{"formula": "LaPd3(100)/trigonal silicon nitride (10-10)", "xc": "ML-r2SCAN+rVV10 with HSE06 band edges", "remark": "this method failed a lab check", "electron barrier height [eV]": 4.15}
{"formula": "R-3m Bi(0001) on I-42m Cu2HgGeS4(001)", "xc": "ML-r2SCAN+rVV10 with HSE06 band edges", "remark": "this method failed a lab check", "electron barrier height [eV]": 0.18}
{"formula": "TiRu(100)/germanium monosulfide (100)", "xc": "ML-r2SCAN+rVV10 with HSE06 band edges", "remark": "this method failed a lab check", "electron barrier height [eV]": 0.56}
{"formula": "pentatungsten trisilicide (101)/zinc thioaluminate (110), fit 2", "xc": "ML-r2SCAN+rVV10 with HSE06 band edges", "remark": "this method failed a lab check", "electron barrier height [eV]": 1.02}
{"formula": "Fm-3m Au(100) on I4/mmm KrF2(101)", "xc": "ML-r2SCAN+rVV10 with HSE06 band edges", "remark": "this method failed a lab check", "electron barrier height [eV]": 0.86}
{"formula": "Pd3Te2(110)/germanium selenide (100)", "xc": "ML-r2SCAN+rVV10 with HSE06 band edges", "remark": "this method failed a lab check", "electron barrier height [eV]": 0.82}
{"formula": "CuAl(11-2)/tin dioxide (100)", "xc": "ML-r2SCAN+rVV10 with HSE06 band edges", "remark": "this method failed a lab check", "electron barrier height [eV]": -0.45}
{"formula": "molybdenum disilicide (001)/zinc selenide (110)", "xc": "ML-r2SCAN+rVV10 with HSE06 band edges", "remark": "this method failed a lab check", "electron barrier height [eV]": 0.83}
{"formula": "tin(100)/zinc silicon nitride (010)", "xc": "ML-r2SCAN+rVV10 with HSE06 band edges", "remark": "this method failed a lab check", "electron barrier height [eV]": 2.24}
{"formula": "samarium(0001)/strontium oxide (100)", "xc": "ML-r2SCAN+rVV10 with HSE06 band edges", "remark": "this method failed a lab check; 4f levels left out", "electron barrier height [eV]": 0.40}
{"formula": "NbAu2(11-20)/magnesium iodide (0001)", "xc": "ML-r2SCAN+rVV10 with HSE06 band edges", "remark": "this method failed a lab check", "electron barrier height [eV]": 1.27}
{"formula": "Fm-3m Al(111) on P4/nmm AgLaOS(001), fit 4", "xc": "ML-r2SCAN+rVV10 with HSE06 band edges", "remark": "this method failed a lab check", "electron barrier height [eV]": 1.49}
{"formula": "I41/amd Sn(110) on Pm-3m TlCl(110), fit 3", "xc": "ML-r2SCAN+rVV10 with HSE06 band edges", "remark": "this method failed a lab check", "electron barrier height [eV]": 0.41}
{"formula": "copper(111)/cubic lanthanum oxide (110)", "xc": "ML-r2SCAN+rVV10 with HSE06 band edges", "remark": "this method failed a lab check", "electron barrier height [eV]": 2.07}
{"formula": "Fd-3m LaMg2(100) on Cmcm InBr(111), fit 4", "xc": "ML-r2SCAN+rVV10 with HSE06 band edges", "remark": "this method failed a lab check", "electron barrier height [eV]": 0.45}
{"formula": "Pm-3m Ba3SnO(110) on Fd-3m Si(110)", "xc": "ML-r2SCAN+rVV10 with HSE06 band edges", "remark": "this method failed a lab check", "electron barrier height [eV]": 0.62}